Rough figures, taken from calculations and perturbed at random.

Applied to the strontium-carbon pair (Sr(Hf)–C(O)) in ferroelectric orthorhombic hafnium oxide, approximate HSE06 gives the transition level below conduction band (0/-1) as about 3.25 eV.
If you need the transition level below conduction band (+2/0) for F on O's site next to interstitial H in HfZrO4 (Pc, an ordered alloy), approximate HSE06 gives about 1.69 eV.
The approximate HSE06 result for the transition level below conduction band (0/-1) of Al on Si's site next to C on Si's site in 4H-SiC (P63mc) is 2.8 eV.
The value we adopt for the approximate HSE06 transition level below conduction band (0/-1) of C on Si's site next to Sb on Si's site in diamond cubic Si (Fd-3m) is about 0.25 eV.
Density functional theory with approximate HSE06 puts the transition level below conduction band (+2/+1) for Mg on Ti's site next to interstitial H in anatase TiO2 (I41/amd) (remark: the host may rearrange around Mg_Ti–H_i(+2); the host may rearrange around Mg_Ti–H_i(+1)) at 2.8 eV.
Note that the approximate HSE06 transition level below conduction band (-1/-2) for the tantalum-carbon pair (Ta(W)–C(S)) in 2H-tungsten disulfide is about 0.47 eV.
Question: For the bismuth-gold pair (Bi(Si)–Au(Si)) in diamond cubic silicon, what is the transition level below conduction band (+1/0) in approximate HSE06? Answer: 0.85 eV.
With approximate HSE06, the transition level below conduction band (0/-2) for Mg on Zr's site next to Si on Zr's site in monoclinic ZrO2 (P21/c) (remark: the host may rearrange around Mg_Zr–Si_Zr(0)) is about 3.53 eV.
For hafnium replacing silicon (Hf(Si)) in β-silicon nitride (P6_3/m, #176), the approximate HSE06 transition level below conduction band (0/-1) is about 1.3 eV.
Property: transition level below conduction band (0/-2); system: Si on N's site next to a vacancy of N in beta-Si3N4 (P63/m); approximate HSE06 value: about 2.2 eV.
This section concerns B on Be's site next to interstitial H in wurtzite BeO (P63mc), whose transition level below conduction band (0/-2) in approximate HSE06 is 2.20 eV.
Approximate HSE06 | the hydrogen-nitrogen pair (H(i)–N(O)) in hafnon (hafnium silicate) (remark: N_O–H_i(+6) may not be converged; the host may rearrange around N_O–H_i(+6)) | transition level below conduction band (+6/+2) | about 6.57 eV
For a system consisting of an oxygen–hafnium divacancy (V(O)–V(Hf)) in hafnium oxide (Pca2_1, #29), the approximate HSE06 transition level below conduction band (-2/-3) is about 1.1 eV.
